The following values are all machine-learning estimates of the named functional's results, rather than calculations or measurements. Some random noise has been added.

For the vacancy–niobium complex (VCd–NbCd) in zinc-blende CdTe (#216), we find the surrogate HSE06 hybrid DFT binding energy Eb (neutral defects, positive means attraction) to be 1.79 eV.
The entry for a defect pair of substitutional As on the O site and a Sc interstitial (As_O–Sc_i) in wurtzite ZnO records the surrogate HSE06 hybrid DFT binding energy (positive if they attract) (between neutral defects) as 2.4 eV.
The surrogate HSE06 hybrid DFT functional places the pairing energy for neutral defects (> 0 is attractive) for the complex formed by B-site Sc and B-site vanadium in h-boron nitride at 1.53 eV.
The surrogate HSE06 hybrid DFT binding energy (positive if they attract) (between neutral defects) for a complex of Sb replacing O and an O self-interstitial in anatase titania (I41/amd) is about 2.43 eV.
For palladium on the Mo sublattice in the first coordination shell of an adsorbed gold atom in monolayer molybdenum diselenide, the pair binding energy (neutral charge states, negative if unbound) at the surrogate HSE06 hybrid DFT level of theory is about 1.8 eV.
At the surrogate HSE06 hybrid DFT level, the binding energy Eb (neutral defects, energy cost of separating the pair) for the Ti(Ga)–W(Ga) center in 3C-GaP is 0.5 eV.
Applied to Se_As-H_i in gallium arsenide, surrogate HSE06 hybrid DFT gives the E_bind (neutral defects, energy cost of separating the pair) as 0.74 eV.
We consider a Hf-on-Si substitution complexed with a C-on-O substitution in zircon (ZrSiO4), for which the surrogate HSE06 hybrid DFT E_b for neutral pair from neutral constituents (energy cost of separating the pair) is about 0.66 eV.
For the E_bind for neutral pair from neutral constituents (energy released on pairing) of the Mo–vacancy complex (Mo_Ca–V_F) in cubic calcium fluoride, surrogate HSE06 hybrid DFT yields -0.75 eV.
The table lists the surrogate HSE06 hybrid DFT binding energy (drop in energy from two distant neutral defects to one neutral pair) for monolayer molybdenum ditelluride with substitutional arsenic on the Mo site sitting right next to one sodium atom adsorbed on the sheet as 1.2 eV.
For reference, the surrogate HSE06 hybrid DFT complex binding energy (neutral defects, positive = bound) for N on O's site next to Zr on Ga's site in β-Ga2O3 (C2/m) is 2.71 eV.
